Machine-learning estimates, not calculations

ML-predicted r²SCAN predicts that Nb migration by the vacancy mechanism in Al2O3 (space group C2/m) (θ-phase, on Al's site, paired with a vacancy of Al, charge -1) has a migration barrier of 2.83 eV.